A fitted model's guesses for known or invented materials (not calculations).

With ML-r²SCAN+rVV10 with HSE06 band edges, we obtain for the orthorhombic Zr3AlN(010)/trigonal TiS2(0001) interface (remark: this method failed a lab check) an electron barrier of 0.18 eV.
With ML-r²SCAN+rVV10 with HSE06 band edges, we obtain for the cubic PrMg2(100)/cubic MgSe(100) interface (remark: this method failed a lab check; 4f levels left out) an electron barrier of 0.25 eV.
With ML-r²SCAN+rVV10 with HSE06 band edges, we obtain for the hexagonal C(0001)/cubic GeTe(111) interface (remark: this method failed a lab check) an electron barrier of 0.31 eV.
With ML-r²SCAN+rVV10 with HSE06 band edges, we obtain for I41/amd Mo2N(100) on P-3m1 SrZn2As2(0001) (remark: this method failed a lab check) an electron barrier of 0.42 eV.
With ML-r²SCAN+rVV10 with HSE06 band edges, we obtain for I4/mmm SrGa4(103) on Pmc21 AlGaN2(010) [wurtzite (10-10)] (remark: this method failed a lab check) an electron barrier of 1.95 eV.
With ML-r²SCAN+rVV10 with HSE06 band edges, we obtain for the hexagonal Pt2Si3(10-10)/tetragonal Sr3Ti2O7(001) interface (remark: this method failed a lab check) an electron barrier of 0.15 eV.
With ML-r²SCAN+rVV10 with HSE06 band edges, we obtain for the tetragonal CoPt(100)/rhombohedral RbTmO2(0001) interface (remark: this method failed a lab check; 4f levels left out) an electron barrier of 4.35 eV.
With ML-r²SCAN+rVV10 with HSE06 band edges, we obtain for the cubic Cu(100)/tetragonal Zr3GeO8(001) interface (remark: this method failed a lab check) an electron barrier of 1.31 eV.
With ML-r²SCAN+rVV10 with HSE06 band edges, we obtain for the trigonal ZrTe2(0001)/cubic CaF2(111) interface (remark: this method failed a lab check) an electron barrier of 4.83 eV.
Calculations on the cubic TiN(100)/cubic La2Zr2O7(110) interface with ML-r²SCAN+rVV10 with HSE06 band edges (remark: this method failed a lab check) yield an electron barrier of 1.26 eV.
Calculations on the hexagonal Cr2AlC(0001)/orthorhombic AlInN2(010) [wurtzite (10-10)] interface with ML-r²SCAN+rVV10 with HSE06 band edges (remark: this method failed a lab check) yield an electron barrier of 0.53 eV.
With ML-r²SCAN+rVV10 with HSE06 band edges, we obtain for the hexagonal MgB2(10-11)/orthorhombic Cu3PSe4(010) interface (remark: this method failed a lab check) an electron barrier of 0.51 eV.
With ML-r²SCAN+rVV10 with HSE06 band edges, we obtain for Pnma PdSi(011) on P-62m CaAgP(10-10) (remark: this method failed a lab check) an electron barrier of 0.05 eV.
With ML-r²SCAN+rVV10 with HSE06 band edges, we obtain for the rhombohedral Bi(01-12)/tetragonal CaZnF4(001) interface (remark: this method failed a lab check) an electron barrier of 1.58 eV.
Calculations on the orthorhombic Pd2B(110)/tetragonal AgGaS2(103) interface with ML-r²SCAN+rVV10 with HSE06 band edges (remark: this method failed a lab check) yield an electron barrier of 1.13 eV.
With ML-r²SCAN+rVV10 with HSE06 band edges, we obtain for the tetragonal TaP(001)/cubic K2O(111) interface (remark: this method failed a lab check) an electron barrier of 2.34 eV.
With ML-r²SCAN+rVV10 with HSE06 band edges, we obtain for the hexagonal Ti2AlC(0001)/orthorhombic NdBO3(100) interface (remark: this method failed a lab check; 4f levels left out) an electron barrier of 1.69 eV.
Calculations on the hexagonal ThIr5(0001)/tetragonal ZnF2(110) interface with ML-r²SCAN+rVV10 with HSE06 band edges (remark: this method failed a lab check) yield an electron barrier of 1.42 eV.
Calculations on the hexagonal YB2(11-20)/tetragonal AgInSe2(110) interface with ML-r²SCAN+rVV10 with HSE06 band edges (remark: this method failed a lab check) yield an electron barrier of -0.23 eV.
With ML-r²SCAN+rVV10 with HSE06 band edges, we obtain for the hexagonal Ta2GaC(0001)/cubic BP(100) interface (remark: this method failed a lab check) an electron barrier of 1.01 eV.
With ML-r²SCAN+rVV10 with HSE06 band edges, we obtain for the orthorhombic NiSb2(101)/cubic SiC2N4(110) interface (remark: this method failed a lab check) an electron barrier of 3.18 eV.
With ML-r²SCAN+rVV10 with HSE06 band edges, we obtain for the tetragonal Mo2N(101)/rhombohedral AlF3(01-12) interface (remark: this method failed a lab check) an electron barrier of 2.83 eV.
With ML-r²SCAN+rVV10 with HSE06 band edges, we obtain for the cubic AcH2(110)/trigonal Te(10-10) interface (remark: this method failed a lab check) an electron barrier of 0.22 eV.
With ML-r²SCAN+rVV10 with HSE06 band edges, we obtain for P4/mmm TaRu(110) on Fm-3m KF(100) (remark: this method failed a lab check) an electron barrier of 1.07 eV.
Calculations on the cubic Al(100)/hexagonal K3As(0001) interface, fit 2 with ML-r²SCAN+rVV10 with HSE06 band edges (remark: this method failed a lab check) yield an electron barrier of 0.35 eV.
With ML-r²SCAN+rVV10 with HSE06 band edges, we obtain for the trigonal PdTe2(0001)/hexagonal SrCuAs(10-10) interface (remark: this method failed a lab check) an electron barrier of 0.67 eV.
With ML-r²SCAN+rVV10 with HSE06 band edges, we obtain for the cubic LaRu2(111)/monoclinic LiTa3O8(110) interface (remark: this method failed a lab check) an electron barrier of 0.38 eV.
Calculations on P-3m1 Co2AlSi2(11-20) on Fm-3m SrO(100) with ML-r²SCAN+rVV10 with HSE06 band edges (remark: this method failed a lab check) yield an electron barrier of 2.09 eV.
With ML-r²SCAN+rVV10 with HSE06 band edges, we obtain for the orthorhombic CaAg(010)/rhombohedral Ba3As2O8(0001) interface (remark: this method failed a lab check) an electron barrier of 0.49 eV.
Calculations on the cubic Cu(100)/monoclinic YTaO4(010) interface with ML-r²SCAN+rVV10 with HSE06 band edges (remark: this method failed a lab check) yield an electron barrier of 0.86 eV.
Calculations on the hexagonal C(0001)/orthorhombic Ag2BaSnSe4(001) interface with ML-r²SCAN+rVV10 with HSE06 band edges (remark: this method failed a lab check) yield an electron barrier of 0.32 eV.
With ML-r²SCAN+rVV10 with HSE06 band edges, we obtain for the cubic ScAl3(100)/cubic SiC2N4(111) interface (remark: this method failed a lab check) an electron barrier of 2.10 eV.